Compound	Symmetry	Functional	Result
W5Mo2	I4132	ML-DFT-r2SCAN	figure of merit ρ$_{0λ}$ 9 ×10⁻¹⁶ Ω m²
BaWOF$_{4}$	Pbcm, no. 57	ML-DFT-r2SCAN	maximum phonon frequency 769 cm^-1
YIr5As2	Immm	ML-DFT-r2SCAN	smallest intraband plasma frequency 2.9 eV
Gd7Pt	I4/m	ML-DFT-r2SCAN	CIELAB lightness L* 77
manganese aluminum boride (Mn$_{2}$AlB$_{2}$)	P4/mbm, no. 127	ML-DFT-r2SCAN	volume per atom 8.9 Å³/atom
Sc$_{2}$Rh$_{5}$B$_{2}$Sb	P4/mbm, no. 127	ML-DFT-r2SCAN	Im ε$_{inter}$ at ħω = 1.5 eV 20
Li2V4InGa2Pt9	R-3m	ML-DFT-r2SCAN	net magnetization 0.00 μ_B/atom
LaScSi$_{2}$O$_{7}$	C2, no. 5	ML-DFT-r2SCAN	maximum harvesting FOM (e$_{31}$,f)²/(ε_0ε_r) 9.5 GPa
Hf$_{3}$Zr$_{8}$Sc$_{4}$In$_{18}$	P$\bar{1}$, no. 2	ML-DFT-r2SCAN	C44 56 GPa
V$_{7}$SiNi$_{14}$Mo$_{43}$	R$\bar{3}$m, no. 166	ML-DFT-r2SCAN	C13 171 GPa
Sr$_{2}$Sb$_{2}$Te$_{5}$	P$\bar{3}$m1, no. 164	ML-r2SCAN+rVV10	energy separation ΔE to the next valence band 0.73 eV
MnNi$_{5}$Pt$_{2}$	Pbam, no. 55	ML-DFT-r2SCAN	lowest principal unscreened plasma frequency 4.8 eV
YLaRh$_{2}$Ge$_{2}$	P4mm, no. 99	ML-r2SCAN+rVV10	ρλ figure of merit along the worst transport axis 30 ×10⁻¹⁶ Ω m²
film of NbB(001) on B$_{4}$C(010)	-	ML-r2SCAN+rVV10	shortest interatomic distance across the interface 1.7 Å
Lu2H30SnO18S2	R-3	ML-r2SCAN+rVV10	mass per unit volume 2.9 g/cm^3
U$_{3}$Pd$_{2}$In	P4/mmm, no. 123	ML-DFT-r2SCAN	mass per unit volume 13 g/cm^3